Surrogate-model predictions

We ran ML-predicted r2SCAN+rVV10 on a tetragonal iron platinum (001)/hexagonal hafnium (0001) junction and found that its work of interfacial separation is 5.72 J/m2. We ran ML-predicted r2SCAN+rVV10 on a cubic copper (110)/rhombohedral sodium azide (01-12) junction (remark: this method failed a lab check: work of separation) and found that its work of interfacial separation is 0.65 J/m2.